We used a machine-learned model to estimate what the named method would give for every value below; these are not calculations or measurements. Some random noise has been added.

The short answer is that the ML-estimated DFT (r2SCAN) segregation energy per dopant atom for an interface between RhSb and Si(001) containing substitutional Ge (remark: an idealized interface) is about -0.4 eV.
Based on ML-estimated DFT (r2SCAN), the bulk-to-interface transfer energy (dopant energy at the best interface site minus that in the semiconductor) for interstitial F in the interfacial region of Zr (hcp)/Ge(001) (remark: an idealized interface) is estimated at about -2.0 eV.
With ML-estimated DFT (r2SCAN), the segregation energy (dopant energy at the best interface site minus that inside the semiconductor) for substitutional Al at the junction of SrSi and Ge(001) (remark: an idealized interface) is about -0.7 eV.
ML-estimated DFT (r2SCAN) | the Mo_i defect at the interface that Ge(001) forms with a-AlLaO3 (remark: an idealized interface; a learned potential made the glass) | dopant segregation energy | -0.7 eV
According to ML-estimated DFT (r2SCAN), the segregation energy (dopant energy at the best interface site minus that inside the semiconductor) for the Mo/Ge(001) interface with an extra N atom between lattice sites (remark: an idealized interface) equals about -2.54 eV.
The ML-estimated DFT (r2SCAN) value of the segregation energy (energy change on moving the dopant from inside the semiconductor to its most stable interface site) for a single S atom replacing Si at the interface that Si(001) forms with alpha-FeSi2 (remark: an idealized interface) is about -1.66 eV.
For substitutional Be on the Si site at the boundary between Si(001) and a film of Cr3Si (remark: an idealized interface), the ML-estimated DFT (r2SCAN) best-site segregation energy is -3.0 eV.
Evaluating the dopant segregation energy for one Zn atom in an interstitial position located at the SiGe(110)/Mo boundary (remark: an idealized interface) with ML-estimated DFT (r2SCAN) gives -2.3 eV.
